Estimated by a model fitted to DFT

{"formula": "β-Ga2O3", "case": "Co at an interstitial site directly beside one O atom in an interstitial position", "xc": "estimated HSE06", "binding energy in the neutral charge state [eV]": 2.38}
{"formula": "Cu2O", "sg": "Pn-3m", "case": "nearest-neighbor pair of Sr on the Cu site and a Sn_Cu substitution", "xc": "ML-predicted HSE06", "binding energy (positive if they attract) (between neutral defects) [eV]": 0.91}
{"formula": "bixbyite In2O3", "sg": "Ia-3", "case": "nearest-neighbor pair of W in place of one In atom and S on the O site", "xc": "surrogate HSE06", "remark": "shallow levels aren't counted", "+5/+3 thermodynamic level (from VBM) [eV]": 0.76}
{"formula": "wurtzite AlN", "case": "Si substituting for N adjacent to one Ti atom in place of a host Al atom", "xc": "ML-estimated HSE06", "remark": "shallow levels aren't counted", "CBM-referenced depth of ε(0/-1) [eV]": 1.14}